Estimates from a network trained on simulations for materials that may not exist (not first-principles results):

| formula | symmetry | method | electronic permittivity by r2SCAN |
|---|---|---|---|
| triclinic Cs<sub>10</sub>MnGa<sub>9</sub>O<sub>20</sub>(OH)<sub>4</sub> | No. 1 | ML-r2SCAN | 3.1 |
| RbAlW2O8 | P-3m1 | ML-r2SCAN | 2.7 |